ML estimates for real and hypothetical materials:

ML-r2SCAN meta-GGA run on rhombohedral tricesium hexafluoroaluminate(101̄0) (R3̄) finished: ionization potential = 6.23 eV
ML-r2SCAN meta-GGA run on trigonal BaMg₂P₂(101̄1) (P3̄m1) finished: ionization potential = 3.74 eV
ML-r2SCAN+D4 run on As4O3 (Pnma), (001) surface finished: ionization potential = 5.91 eV
ML-r2SCAN meta-GGA run on orthorhombic O₁₂PaTa₂Y₃(131) (Fddd) finished: ionization potential = 6.56 eV
ML-r2SCAN meta-GGA run on triclinic Ba₂O₁₂RaTa₆(122) (P1̄) finished: ionization potential = 2.57 eV
ML-r2SCAN+rVV10 run on orthorhombic EuGd₂Te₄(201) (Pnma) finished: ionization potential = 4.03 eV
ML-r2SCAN+rVV10 run on K4BiPu3S8 (R-3m), (10-14) surface finished: ionization potential = 3.62 eV
ML-r2SCAN meta-GGA run on triclinic As₂HgO₇Sr(101̄) (P1̄) finished: ionization potential = 7.06 eV
ML-r2SCAN meta-GGA run on monoclinic As₂₇B₂₆Ga(001) (C2) finished: ionization potential = 5.00 eV
ML-r2SCAN meta-GGA run on orthorhombic MnRb₂Se₄Si(100) (Pmn2₁) finished: ionization potential = 4.47 eV
ML-r2SCAN+rVV10 run on monoclinic lithium pertechnetate(101̄) (P2₁/c) finished: ionization potential = 8.64 eV
ML-r2SCAN meta-GGA run on hexagonal CClMgSc(112̄0) (P6₃mc) finished: ionization potential = 4.03 eV
ML-r2SCAN meta-GGA run on tetragonal Cs₂F₄Zn(001) (I4/mmm) finished: ionization potential = 5.21 eV
ML-r2SCAN meta-GGA run on monoclinic N₃PSi(001) (P2₁) finished: ionization potential = 7.27 eV
ML-r2SCAN meta-GGA run on GaScS3 (R-3), (0001) surface finished: ionization potential = 7.20 eV
ML-r2SCAN+rVV10 run on tetragonal AsMgRb(112) (P4/nmm) finished: ionization potential = 3.19 eV